Estimated by a model fitted to DFT

We ran estimated HSE06 on a complex of carbon in place of one gallium atom and hafnium at a gallium site in wurtzite GaN (P63mc) (remark: shallow levels aren't counted) and found that its +1/0 level below the conduction band minimum is 0.18 eV.
We ran estimated HSE06 on an extra, interstitial hydrogen atom beside a phosphorus atom occupying a hafnium site in monoclinic HfO2 (P21/c) and found that its equilibrium binding energy at the host's own trapped hole's level is 0.51 eV.
When interstitial N next to interstitial Na in 4H-SiC is calculated with ML-estimated HSE06 (remark: shallow levels aren't counted), the ε(+2/+1) − E_V is 0.45 eV.
We ran surrogate HSE06 on one H atom in an interstitial position with one Fe atom in place of a host Al atom as its nearest neighbour in 2H-AlN and found that its E_B (neutral) is 2.35 eV.